Approximate values: calculated results with some random noise added.

The work of adhesion Wad for rigid separation for the ZrO₂/largely disordered NiTl interface, with 4.5 O/nm² at the interface (remark: a learned potential made the glass), according to approximate r2SCAN, is about 2.22 J/m².
We consider the junction between AlAs₁₋ₓSbₓ (x = 0.875) and AlₓGa₁₋ₓSb (x = 0.0625) (substrate: Al₀.₁₂₅Ga₀.₈₇₅Sb(001)), for which the approximate HSE06 + SOC ΔEv (AlAs₀.₁₂₅Sb₀.₈₇₅ relative to Al₀.₀₆₂₅Ga₀.₉₃₇₅Sb) is -0.32 eV.
With the approximate r2SCAN functional, the dopant segregation energy (interface minus Si bulk) for N in place of Ge or Si at the interface of Si on Si0.75Ge0.25(001) (0.83×10¹⁴ per cm²) (remark: another sort of site lies lower; the alloy is an ordered stand-in; a nearly equal site gives another shift) works out to -0.07 eV.
The value we adopt for the approximate HSE06 complex binding energy (positive = bound) for neutral pair from neutral constituents of Cu on Zn's site next to In on Zn's site in wurtzite ZnO (P63mc) is about 0.40 eV.
According to approximate HSE06, the (0/−1) level's depth below the conduction band minimum for a defect pair of an As dopant on a N site and a vacancy on the Ga sublattice in GaN (remark: As_N–v_Ga(0) can rearrange into a lower defect; As_N–v_Ga can rearrange into a lower defect) equals 1.4 eV.
